These calculated values have been blurred a little, so none is exact

compound & symmetry & case & functional & remark & result \\
\hline
TaC & - & Ge_Ta–V_Ta pair, rock-salt & approximate r2SCAN & The lowest form has the vacancy as far from the guest as the definition allows, so they may repel, and be kept together only by the definition & activation energy for migration (in all three dimensions) 4.31 eV \\
Sc2O3 & - & Cl_O + V_O complex with charge +1, bixbyite & approximate r2SCAN & At the lowest form or the saddle a carrier is only weakly bound, and spreads over much of the supercell & migration enthalpy (in all three dimensions) 2.9 eV \\
AlAs & F-43m & +1 state of Zr atom at an interstitial site, zinc-blende, unpaired electrons: 3 & approximate HSE06 & If the spin changes on the way, to 1 unpaired electrons, the barrier in r2SCAN could be as low as 1.82 eV & kinetic barrier to long-range diffusion (in all three dimensions) 2.33 eV \\
Si-I & - & B on Si's site next to a vacancy of Si & approximate HSE06 & - & binding energy (positive if they attract) (Fermi level at the valence band's top) 0.92 eV \\
beta-Si3N4 & P63/m & Al_Si-O_i complex & approximate HSE06 & - & binding energy (positive if they attract) (between neutral defects) 0.92 eV \\
rutile GeO2 & P42/mnm & N occupying one O site next to N substituting for O & approximate HSE06 & - & energy of the 0/-1 transition above the valence band top 1.92 eV \\
monoclinic ZrO2 & - & nearest-neighbour configuration of the O monovacancy and Si on the Zr sublattice & approximate HSE06 & - & binding energy (positive if they attract) (Si_Zr(-1) + v_O(0) → Si_Zr–v_O(-1)) 0.85 eV \\
wurtzite GaN & - & P_N-N_i complex & approximate HSE06 & P_N–N_i(+3) has rearranged away from the named sites & stabilization energy of the pair in P_N(+1) + N_i(+2) → P_N–N_i(+3) 2.58 eV \\
zinc-blende ZnS & F-43m & substitutional Ag on the Zn sublattice paired with Al in place of one Zn atom & approximate HSE06 & - & binding energy with the Fermi level at the valence band's top 0.05 eV \\
zinc-blende GaAs & F-43m & Se_As-V_As complex & approximate HSE06 & the host may rearrange around Se_As–v_As(0); Se_As–v_As can rearrange into a lower defect & thermodynamic +2/0 level above the valence band 0.16 eV \\
C & Fd-3m & Sn in place of one C atom beside a N atom occupying a C site & approximate HSE06 & - & reaction energy gain for N_C(-1) + Sn_C(0) → N_C–Sn_C(-1) 2.01 eV \\
2H-WSe2 & P63/mmc & Cl on Se's site next to a vacancy of W & approximate HSE06 & - & pair binding energy (Cl_Se(+1) + v_W(-1) → Cl_Se–v_W(0)) 1.78 eV \\
α-quartz SiO2 & P3221 & first-neighbour pair formed by Al at a site normally held by Si and a single Zr atom replacing Si & approximate HSE06 & the host may rearrange around Al_Si–Zr_Si(+1) & +1/0 level below the conduction band minimum 7.83 eV \\
HfZrO4 & Pc & interstitial Li atom carrying total charge +1, ordered ferroelectric & approximate r2SCAN & - & rate-limiting migration barrier (along [1 0 0]) 1.22 eV \\
zinc-blende GaP & F-43m & cadmium atom occupying a gallium site paired with oxygen replacing a phosphorus atom & approximate HSE06 & - & 0/-2 charge-state transition energy above the VBM 1.52 eV \\
α-Al2O3 & R-3c & single Ga atom replacing Al directly beside substitutional Ga on the Al site & approximate HSE06 & some electrons of Ga_Al–Ga_Al(-2) may be the host's own; some electrons of Ga_Al(-2) may be the host's own & binding energy (positive if they attract) (Ga_Al(-2) + Ga_Al(0) → Ga_Al–Ga_Al(-2)) -0.15 eV \\
baddeleyite-type HfO2 & - & Ba occupying one Hf site in the first coordination shell of Nb on the Hf sublattice & approximate HSE06 & the host may rearrange around Ba_Hf–Nb_Hf(+1) & ε(+1/-1) referenced to the valence band edge 1.34 eV \\
rhombohedral LiTaO3 & - & +3 state of interstitial La & approximate HSE06 & - & rate-limiting migration barrier (within the (0 0 1) plane) 5.2 eV \\
Cu2O & Pn-3m & Cl on O's site next to Cl on O's site & approximate HSE06 & the host may rearrange around Cl_O(-1) & pair binding energy at total charge -1 1.23 eV \\
Au & Fm-3m & W_Au bound to a nearest-neighbour Au vacancy, fcc & approximate r2SCAN & - & migration barrier (in all three dimensions) 1.81 eV \\
4H-SiC & P63mc & vacancy left by a missing C atom next to the Mg_Si substitutional defect & approximate HSE06 & - & fixed-charge binding energy for Mg_Si(-2) + v_C(0) → Mg_Si–v_C(-2) 1.65 eV \\
MgO & Fm-3m & first-neighbour pair formed by Na substituting for Mg and Na substituting for Mg & approximate HSE06 & - & equilibrium binding energy at the conduction band's bottom -0.61 eV \\
β-Ga2O3 & - & Mg on Ga's site next to interstitial H & approximate HSE06 & - & pair binding energy (Mg_Ga(0) + H_i(+1) → Mg_Ga–H_i(+1)) 0.34 eV \\
bixbyite In2O3 & Ia-3 & Zr on In's site next to interstitial F & approximate HSE06 & F_i can rearrange into a lower defect & binding energy (positive if they attract) (Fermi level at the conduction band's bottom) 0.88 eV \\